Estimates from a network trained on simulations for materials that may not exist

crystal & theory & remark & result \\
\hline
I4/mmm BaO2(110) on R-3m MgCN2(11-20), fit 3 & ML-r²SCAN+rVV10 with HSE06 band edges & - & conduction band offset ΔE_c (positive if lower in MgCN2) -1.13 eV \\
trigonal CaMg2Sb2(10-11) grown on cubic GaAs(111)B & ML-r²SCAN+rVV10 with HSE06 band edges & - & conduction band offset ΔE_c (positive if lower in GaAs) -0.13 eV \\
tetragonal ZnF2(100) grown on cubic Ge(111), coincidence cell 2 & ML-r²SCAN+rVV10 with HSE06 band edges & - & conduction band offset ΔE_c (positive if lower in Ge) 0.51 eV \\
cubic ZnTe(110) grown on hexagonal BN(0001) & ML-r²SCAN+rVV10 with HSE06 band edges & - & conduction band offset ΔE_c (positive if lower in BN) -2.11 eV \\
cubic BaF2(111) grown on cubic InP(110) & ML-r²SCAN+rVV10 with HSE06 band edges & - & conduction band offset ΔE_c (positive if lower in InP) 2.60 eV \\
cubic ZnAl2O4(110) grown on orthorhombic GeSe(100) & ML-r²SCAN+rVV10 with HSE06 band edges & - & conduction band offset ΔE_c (positive if lower in GeSe) 1.45 eV \\
Pnma NdScO3(001) on P312 SrGeTeO6(0001) & ML-r²SCAN+rVV10 with HSE06 band edges & 4f levels left out & conduction band offset ΔE_c (positive if lower in SrGeTeO6) 2.30 eV \\
cubic SrS(100) grown on hexagonal Li3As(0001) & ML-r²SCAN+rVV10 with HSE06 band edges & - & conduction band offset ΔE_c (positive if lower in Li3As) 0.34 eV \\
cubic MgS(100) grown on orthorhombic Bi2TeO5(100) & ML-r²SCAN+rVV10 with HSE06 band edges & - & conduction band offset ΔE_c (positive if lower in Bi2TeO5) 1.75 eV \\
P21/c HfO2(11-1) on P42/mnm SnO2(100) & ML-r²SCAN+rVV10 with HSE06 band edges & - & conduction band offset ΔE_c (positive if lower in SnO2) 3.38 eV \\
orthorhombic AlGaN2(100) [wurtzite (11-20)] grown on trigonal SnS2(0001) & ML-r²SCAN+rVV10 with HSE06 band edges & - & conduction band offset ΔE_c (positive if lower in SnS2) 2.76 eV \\
Fm-3m KCl(100) on F-43m CuCl(110) & ML-r²SCAN+rVV10 with HSE06 band edges & - & conduction band offset ΔE_c (positive if lower in CuCl) 1.81 eV \\